Machine-learning estimates, not calculations

{"formula": "theta-Al2O3", "sg": "C2/m", "case": "interstitial Cl beside Y substituting for Al", "xc": "ML-estimated HSE06", "binding energy when E_F lies at mid-gap [eV]": 0.52}
{"formula": "monoclinic HfO2", "case": "Cr interstitial next to an extra, interstitial H atom", "xc": "ML-HSE06", "remark": "shallow levels aren't counted", "+3/+2 thermodynamic level below the CBM [eV]": 3.04}
{"formula": "Si", "sg": "Fd-3m", "case": "interstitially diffusing Al in the +3 charge state, diamond-cubic", "xc": "ML-predicted r2SCAN", "rate-limiting migration barrier [eV]": 1.01}